* LaNiAgGa2 in P4/nmm, tetragonal: ML-r2SCAN meta-GGA smallest principal value of unscreened ħω_p 3.12 eV
* Mg3RuIr2Ga3 in P-62m: ML-r2SCAN meta-GGA smallest principal value of unscreened ħω_p 3.87 eV
* Si3SbPd2Pt5 in P2/m, monoclinic: ML-r²SCAN+rVV10 smallest principal value of unscreened ħω_p 2.88 eV
* Zr8Ru2N5 in P4/nnc, tetragonal: ML-r2SCAN meta-GGA smallest principal value of unscreened ħω_p 2.04 eV
* LaPtPd2Al in Imm2, orthorhombic: ML-r2SCAN meta-GGA smallest principal value of unscreened ħω_p 3.71 eV
* Hf12Sc12FeNi3Sb8 in P-62m: ML-r2SCAN meta-GGA smallest principal value of unscreened ħω_p 1.25 eV
* Ba2Zn4SnMn3 in Cm, monoclinic: ML-r2SCAN meta-GGA smallest principal value of unscreened ħω_p 1.52 eV
* La2MgPd5 in Pbam, orthorhombic: ML-r2SCAN meta-GGA smallest principal value of unscreened ħω_p 2.41 eV
* Sc6MgAl5 in Cmmm, orthorhombic: ML-r2SCAN meta-GGA smallest principal value of unscreened ħω_p 2.95 eV
* Y14Co21Ag3Ge9 in I4mm: ML-r2SCAN meta-GGA smallest principal value of unscreened ħω_p 0.88 eV
* Sr2InSn in P2_1/m, monoclinic: ML-r2SCAN meta-GGA smallest principal value of unscreened ħω_p 1.22 eV
* MgTa2C in R3m, rhombohedral: ML-r2SCAN meta-GGA smallest principal value of unscreened ħω_p 2.07 eV